According to ML-r2SCAN+U, InFe2GaO6 (space group P-3m1) has a predicted least direct gap of 2.27 eV.
At the ML-DFT-HSE06 level, TiCr₂P₄O₁₄ (space group P1) shows a predicted least direct gap of 2.55 eV.
At the ML-DFT-HSE06 level, Rb2CdP2S6 (space group P21/c) shows a predicted least direct gap of 3.78 eV.
According to ML-DFT-HSE06, V₃Ba₃Sr₂O₁₃ (space group P1) has a predicted least direct gap of 4.07 eV.
At the ML-DFT-r2SCAN level, CdCuLaSe₃ (space group P2₁/m) shows a predicted least direct gap of 1.06 eV.
According to ML-DFT-HSE06, Nb₃AmFr₂Se₁₈Cl₁₅ (space group R3̄c) has a predicted least direct gap of 1.21 eV.
At the ML-GW (G0W0 from r2SCAN) level, ErRbO₂ (space group R3̄m) (remark: 4f levels left out) shows a predicted least direct gap of 6.21 eV.
At the ML-DFT-r2SCAN level, BiPbO₂At (space group Cmcm) shows a predicted least direct gap of 2.13 eV.
According to ML-DFT-r2SCAN, Nb₃RuP₆O₂₄ (space group Pc) has a predicted least direct gap of 0.60 eV.
At the ML-r2SCAN+rVV10 level, Pb₃Br₂Cl₄ (space group R3̄m) shows a predicted least direct gap of 3.44 eV.
According to ML-DFT-HSE06, Fe₁₉V₄K₁₃O₄₂ (space group P2/c) has a predicted least direct gap of 1.96 eV.
At the ML-r2SCAN+rVV10 level, TlAu₂In₃Br₆ (space group C2/m) shows a predicted least direct gap of 1.85 eV.
At the ML-DFT-HSE06 level, Cu₃AgI₄ (space group Pmn2₁) shows a predicted least direct gap of 2.66 eV.
At the ML-DFT-HSE06 level, Rb2SrUTe4 (space group P2/m) shows a predicted least direct gap of 1.87 eV.
At the ML-r2SCANh level, FeCdLiN₂ (space group P3m1) shows a predicted least direct gap of 1.61 eV.
At the ML-DFT-r2SCAN level, Y₂SeS₂ (space group P3̄m1) shows a predicted least direct gap of 2.93 eV.
According to ML-DFT-HSE06, CaV₃S₁₃P₃ (space group P2₁/m) has a predicted least direct gap of 1.96 eV.
At the ML-r2SCAN+U level, Fe2Er4O9 (space group P-3c1) (remark: 4f levels left out) shows a predicted least direct gap of 2.82 eV.
At the ML-DFT-HSE06 level, MoGaTlO₆ (space group P321) shows a predicted least direct gap of 2.93 eV.
According to ML-r2SCAN+rVV10, GaInSe₃ (space group Cc) has a predicted least direct gap of 1.39 eV.
At the ML-r2SCAN+rVV10 level, FeAs2I3ClO6F21 (space group P-1) shows a predicted least direct gap of 1.94 eV.
At the ML-DFT-HSE06 level, ZnMg₃₀SrO₃₂ (space group P2₁/c) shows a predicted least direct gap of 5.83 eV.
According to ML-DFT-HSE06, Ce₂NaSb₃Te₈ (space group P6̄) has a predicted least direct gap of 1.20 eV.
At the ML-DFT-HSE06 level, PrAs₇O₁₉ (space group P6₃/mcm) (remark: 4f levels left out) shows a predicted least direct gap of 4.23 eV.
According to ML-r2SCAN+U, NpRb₂O₄ (space group I4/mmm) has a predicted least direct gap of 2.25 eV.
At the ML-DFT-r2SCAN level, Ti₃BN₅ (space group R3̄c) shows a predicted least direct gap of 0.69 eV.
According to ML-DFT-HSE06, HgCs₂F₈ (space group C2/m) has a predicted least direct gap of 2.27 eV.
At the ML-DFT-HSE06 level, Cs₆BSb₃ (space group P2₁/m) shows a predicted least direct gap of 1.52 eV.
At the ML-r2SCAN+rVV10 level, CuC4MgH3I (space group P-1) shows a predicted least direct gap of 1.21 eV.
According to ML-DFT-HSE06, TcNa₂GeO₄ (space group Pmn2₁) has a predicted least direct gap of 3.06 eV.
According to ML-r2SCAN+U, Mo₃Rb₂O₁₀ (space group Pnma) has a predicted least direct gap of 3.50 eV.
At the ML-GW (G0W0 from r2SCAN) level, InPO4 (space group C2/c) shows a predicted least direct gap of 6.01 eV.